Machine-learning estimates, not calculations

crystal; symmetry; case; theory; migration barrier [eV]
rhombohedral YOF; R3̄m; tantalum interstitial migration, q=+5; surrogate HSE; 2.28
wurtzite BeO; P6₃mc; vacancy-mediated fluorine diffusion on the oxygen sublattice, q=+3; ML-r²SCAN; 2
β-Ga₂O₃; C2/m; boron interstitial migration, q=-1; ML-predicted r²SCAN; 1.62
bixbyite In₂O₃; Ia3̄; vacancy-mediated selenium diffusion on the oxygen sublattice, q=0; surrogate r²SCAN; 2.71
wurtzite ZnO; P6₃mc; nitrogen interstitial migration, q=-1; estimated r²SCAN; 1.57
diamond-cubic Ge; Fd3̄m; silicon interstitial migration, q=0; ML-HSE; 0.71
HfSiO4; I41/amd; As migration by the vacancy mechanism, zircon-type, on O's site, paired with a vacancy of O, charge +1; ML-r²SCAN; 2.88
zinc blende ZnSe; F4̄3m; vacancy-mediated tungsten diffusion on the zinc sublattice, q=-2; ML-estimated HSE; 1.9
wurtzite AlN; P6₃mc; vanadium interstitial migration, q=+1; estimated r²SCAN; 2.49
Ag; Fm-3m; Ga migration by the vacancy mechanism, fcc, on Ag's site, paired with a vacancy of Ag; ML-estimated r²SCAN; 0.58
monoclinic ZrO₂; P2₁/c; silver interstitial migration, q=0; ML-estimated r²SCAN; 2.01
orthorhombic YF₃; Pnma; copper interstitial migration, q=0; ML-HSE; 0.72